# Properties predicted by machine learning for known or invented materials (not calculations)

Calculations on NiGa on AlP(001) with ML-r²SCAN yield an interface energy per unit area of 1.02 J/m^2.
With ML-r²SCAN, we obtain for ZrSi2 on ZnTe(110) an interface energy per unit area of 0.57 J/m^2.
With ML-r²SCAN, we obtain for GdB₆ on InAs(001) an interface energy per unit area of 0.50 J/m^2.
With ML-r²SCAN, we obtain for VH₂ on AlGaSb₂(001) an interface energy per unit area of 1.08 J/m^2.
With ML-r²SCAN, we obtain for ScSe on InGaAs₂(110) an interface energy per unit area of 0.10 J/m^2.
Calculations on Zr on CdTe(001) with ML-r²SCAN yield an interface energy per unit area of -0.31 J/m^2.
With ML-r²SCAN, we obtain for Ti₃Pd₅ on GaN(0001) an interface energy per unit area of 0.85 J/m^2.
Calculations on MoB on Ge(111) with ML-r²SCAN yield an interface energy per unit area of 1.71 J/m^2.
Calculations on TiAl₂ on BAs(001) with ML-r²SCAN yield an interface energy per unit area of 1.16 J/m^2.
With ML-r²SCAN, we obtain for ScZn₁₂ on In₂AsP(001) an interface energy per unit area of 0.49 J/m^2.
With ML-r²SCAN, we obtain for Rh2P on O-terminated diamond(110) an interface energy per unit area of 1.10 J/m^2.
With ML-r²SCAN, we obtain for Cu₂As on SiGe(110) an interface energy per unit area of 0.48 J/m^2.
With ML-r²SCAN, we obtain for LaGe on AlSb(110) an interface energy per unit area of -0.11 J/m^2.
Calculations on RhGa on diamond(111) with ML-r²SCAN yield an interface energy per unit area of 3.68 J/m^2.
Calculations on Ag₃Sn on ZnS(001) with ML-r²SCAN yield an interface energy per unit area of 0.72 J/m^2.
Calculations on ScSe on ZnO(101̄0) with ML-r²SCAN yield an interface energy per unit area of -3.18 J/m^2.
With ML-r²SCAN, we obtain for ScSi on N-terminated diamond(001) an interface energy per unit area of 1.35 J/m^2.
Calculations on ErH₂ on Si(110) with ML-r²SCAN yield an interface energy per unit area of 0.66 J/m^2.
Calculations on ScB₂ on GaAs(001) with ML-r²SCAN yield an interface energy per unit area of 0.86 J/m^2.
With ML-r²SCAN, we obtain for Fe on AlN(10-10) an interface energy per unit area of 4.62 J/m^2.
With ML-r²SCAN, we obtain for La₂Ni₃ on BeTe(001) an interface energy per unit area of -1.25 J/m^2.
With ML-r²SCAN, we obtain for TaV₂ on β-Ga₂O₃(100) an interface energy per unit area of -1.38 J/m^2.
With ML-r²SCAN, we obtain for Ti₅Sn₃ on AlGaSb₂(001) an interface energy per unit area of 0.37 J/m^2.
Calculations on Ni on Si(110) with ML-r²SCAN yield an interface energy per unit area of -1.51 J/m^2.
Calculations on Nb₃Sb on SiGe(110) with ML-r²SCAN yield an interface energy per unit area of 0.70 J/m^2.
With ML-r²SCAN, we obtain for ErPt2 on α-Ga2O3(0001) an interface energy per unit area of -1.62 J/m^2.
Calculations on NbCo₂ on Si(111), with Pd segregated at the interface with ML-r²SCAN yield an interface energy per unit area of -0.11 J/m^2.
With ML-r²SCAN, we obtain for RhGa on AlAs(001) an interface energy per unit area of 0.89 J/m^2.
With ML-r²SCAN, we obtain for Y3Ge5 on AlP(110) an interface energy per unit area of 0.15 J/m^2.
With ML-r²SCAN, we obtain for RhPb₂ on Si(001) an interface energy per unit area of 0.17 J/m^2.
With ML-r²SCAN, we obtain for VB on InGaP2(110) an interface energy per unit area of 1.77 J/m^2.
With ML-r²SCAN, we obtain for HfGe on InGaAs₂(110) an interface energy per unit area of 0.65 J/m^2.